Task: estimate the ML-r2SCAN+rVV10 result for a-Ta0.88Ti0.09Nb0.03Ox (remark: a learned potential made the glass).
Answer: Young's modulus 93 GPa

Q: What does ML-r2SCAN give for amorphous Mo0.79Co0.14B0.07 alloy (remark: a learned potential made the glass; the modulus is about 15% above a fully relaxed glass's)?
A: The Young's modulus is 176 GPa.

Task: estimate the ML-r2SCAN+rVV10 result for amorphous aluminum tantalum boron oxynitride (Al0.59Ta0.25B0.16O0.839N0.607) (remark: a learned potential made the glass).
Answer: Young's modulus 156 GPa

Task: estimate the ML-r2SCAN+rVV10 result for amorphous Zn67Ge20Cr13 oxide (remark: a learned potential made the glass).
Answer: Young's modulus 83 GPa

Task: estimate the ML-r2SCAN result for amorphous Mg0.66Ca0.18Si0.16 alloy (remark: a learned potential made the glass; the modulus is about 15% above a fully relaxed glass's).
Answer: Young's modulus 40.5 GPa

Q: What does ML-r2SCAN+rVV10 give for amorphous Si93Zr7 oxynitride with 36% N (remark: a learned potential made the glass)?
A: The Young's modulus is 128 GPa.

Task: estimate the ML-r2SCAN+rVV10 result for a-Ge0.35Te0.32Se0.2Sb0.13 (remark: a learned potential made the glass).
Answer: Young's modulus 25.7 GPa

Q: What does ML-r2SCAN+rVV10 give for a-Al0.87La0.08Si0.05Ox (remark: a learned potential made the glass)?
A: The Young's modulus is 138 GPa.

Task: estimate the ML-r2SCAN+rVV10 result for a-S0.63Ge0.16Se0.16Sb0.05 (remark: a learned potential made the glass).
Answer: Young's modulus 12.4 GPa

Task: estimate the ML-r2SCAN+rVV10 result for a-Se0.37Ga0.34S0.29 (remark: a learned potential made the glass).
Answer: Young's modulus 32.0 GPa

Task: estimate the ML-r2SCAN+rVV10 result for amorphous Ta46Al31Mg14Si9 oxide (remark: a learned potential made the glass).
Answer: Young's modulus 104 GPa

Q: What does ML-r2SCAN+rVV10 give for a-Ge0.45Te0.29S0.17In0.09 (remark: a learned potential made the glass)?
A: The Young's modulus is 36.7 GPa.

Task: estimate the ML-r2SCAN+rVV10 result for amorphous Ge54Ti20Si18Ta8 oxide (remark: a learned potential made the glass).
Answer: Young's modulus 55 GPa

Q: What does ML-r2SCAN+rVV10 give for amorphous aluminum silicon oxynitride (Al0.54Si0.46O0.502N0.819) (remark: a learned potential made the glass)?
A: The Young's modulus is 202 GPa.

Task: estimate the ML-r2SCAN+rVV10 result for a-W0.8Zr0.2Ox (remark: a learned potential made the glass).
Answer: Young's modulus 42.9 GPa

Task: estimate the ML-r2SCAN result for a-Fe0.46B0.25Si0.24Hf0.05 (remark: a learned potential made the glass; the modulus is about 15% above a fully relaxed glass's).
Answer: Young's modulus 194 GPa